Estimates, from a fitted model

Re: ML-estimated energy gap of AgInSr4Se6
It's 2.93 electron-volts.
Nominal ML-estimated high-frequency dielectric constant of PbAg2BaS4: 6.6